Output of a DFT surrogate (not first-principles results):

crystal	symmetry	functional	band center of the strongest IR absorption [cm⁻¹]
Sr2CaNb4O8Te	P21/m	ML-r²SCAN	499
Rb4Fe16GeTe19	C2	ML-r²SCAN and HSE06	204
RbBa$_2$Si$_2$BS$_8$	No. 33	ML-r²SCAN+rVV10 and r²SCAN	654
Ba2SrCaSb2O	Immm	ML-r²SCAN+rVV10 and r²SCAN	238
BaV$_2$O$_6$	No. 21	ML-r²SCAN	719
CaEuSi4O10	C2	ML-r²SCAN	985
SrZnF4	I41/a	ML-r²SCAN	381
Na2ZrSe3	C2/m	ML-r²SCAN	140
BeCa$_2$F$_6$	No. 136	ML-r²SCAN+U and HSE06	664
CsHoSe$_2$	No. 194	ML-r²SCAN+rVV10 and r²SCAN	129
InMoN3	R3c	ML-r²SCAN	503
CaLa$_2$Te$_4$	No. 122	ML-r²SCAN+rVV10 and r²SCAN	120
Al$_{10}$V$_3$Sb$_{11}$As$_8$	No. 167	ML-r²SCAN	313
RbAl$_3$(SO$_4$)$_2$(OH)$_6$	No. 166	ML-r²SCAN	1396
Sr$_2$Mg$_2$Al$_2$Si$_2$O$_{11}$	No. 14	ML-r²SCAN	920
Mg3Co2F12	P-421m	ML-r²SCAN	510
AgSnRhS$_4$	No. 74	ML-r²SCAN	292
Rb2CuBr3	Pnma	ML-r²SCAN+rVV10 and r²SCAN	112
BiSc(BO$_3$)$_2$	No. 148	ML-r²SCAN	1225
KSb$_3$O$_5$	No. 14	ML-r²SCAN	428
Ra$_6$InFe(BO$_3$)$_6$	No. 2	ML-r²SCAN+U and HSE06	1229
Na$_2$Al$_2$Ge$_3$O$_{10}$	No. 43	ML-r²SCAN	804
Sc2Si2O7	C2/m	ML-r²SCAN	934
RbLiCdTe2	I-4m2	ML-r²SCAN+rVV10 and r²SCAN	271